Source of all values: a machine-learned model estimating the named method's output, not calculations or measurements. Some random noise has been added.

The ML-r2SCAN prediction for the interface segregation energy (referenced to the dopant inside the semiconductor, negative if the best interface site attracts it) of one Ti atom in an interstitial position at the buried interface of YSn3-covered SiGe(001) (remark: an idealized interface) is -1.55 eV.
The table lists the ML-r2SCAN work of separation (relaxed, with the impurity staying on whichever surface gives the lower energy) for B-ended rhenium diboride-type ReB2(0001) coated with Pt(111), with H at a coverage of 0.71 ML at the boundary (remark: not checked against measurements) as about 2.1 J/m2.
The ML-HSE06 value of the total binding energy for the Al3SbV cluster in Ge (remark: all defects neutral) is 3.0 eV.
The table lists the ML-HSE06 trapping energy (energy released when the neutral cluster binds one more neutral interstitial) for Ru at an interstitial site added to a dopant-vacancy complex of composition Si4V in germanium as 5.0 eV.
In the ML-HSE06 description of the V_In defect adjacent to Ba substituting for In in In2O3 (Ia-3), the binding energy (drop in energy from two distant neutral defects to one neutral pair) is about 1.1 eV.
Within ML-r2SCAN, the work of adhesion (energy per area to part the interface into relaxed surfaces, leaving the impurity where the energy is lower) for an overlayer of Pb(111) on Al-ended Ti2AlC(0001) (211 MAX structure) with 4.1 Si atoms per square nanometre at the buried interface (remark: not checked against measurements) comes to 0.7 J/m2.
For the Sb(0001)/FeSi-type CoSi(001) interface with 4.7 Mn atoms per square nanometre (remark: not checked against measurements), the ML-r2SCAN work of separation after relaxation is about 1.72 J/m².
At the ML-r2SCAN level, the bulk-to-interface segregation energy for an interface between TaSi2 and Ge(110) containing one Nb atom in an interstitial position (remark: an idealized interface) is -3.4 eV.
For one Ca atom in place of a host Ge atom in the first coordination shell of substitutional Na in Ge, ML-HSE06 gives the pair binding strength (energy by which the neutral pair lies below its separate neutral constituents) as 2.9 eV.
The ML-r2SCAN segregation energy for one Sc atom in an interstitial position at the buried interface of Sc5Si3-covered Ge(001) (remark: an idealized interface) is -2.8 eV.
Checked the ML-HSE06 interstitial trapping energy (energy before capture minus energy after, neutral charge states throughout) for a vacancy whose nearest neighbours include one Al in germanium with interstitial H attached and got 1.87 eV.
For reference, the ML-HSE06 binding energy (drop in energy from two distant neutral defects to one neutral pair) for Sb occupying one Hf site and interstitial Cu side by side in HfZrO4 is 0.7 eV.
The entry for the V_Si defect as a nearest neighbour of F at a site normally held by O in zircon, ZrSiO4 records the ML-HSE06 pair dissociation energy (energy needed to split the neutral pair into isolated neutral defects) as 6.4 eV.
